Estimates for ideal, clean interfaces

Calculations on a film of LaSn3(100) on YOF(0001) with ML-predicted r²SCAN+rVV10 (remark: this method failed a lab check: work of separation) yield a work of separation of 0.64 J/m².
Calculations on a film of TiRu(100) on Ta3Al2C(100) with ML-predicted r²SCAN+rVV10 yield a work of separation of 5.4 J/m².
Calculations on a film of YPt3(110) on Al(100) with ML-predicted r²SCAN+rVV10 yield a work of separation of 4.62 J/m².
With ML-predicted r²SCAN+rVV10, we obtain for a film of Ru(0001) on BaSe(100) (remark: this method failed a lab check: work of separation) a work of separation of 1.23 J/m².
With ML-predicted r²SCAN+rVV10, we obtain for a film of TaS3(10-1) on ScAlN2(010) [wurtzite (10-10)] (remark: this method failed a lab check: work of separation) a work of separation of 1.32 J/m².
With ML-predicted r²SCAN+rVV10, we obtain for a film of HfIr3(111) on SrAg5(0001) a work of separation of 3.04 J/m².
With ML-predicted r²SCAN+rVV10, we obtain for a film of Al4C3(0001) on TlSbTe2(0001) a work of separation of 0.33 J/m².
Calculations on a film of Sn(101) on Pt2Si3(0001) with ML-predicted r²SCAN+rVV10 yield a work of separation of 1.98 J/m².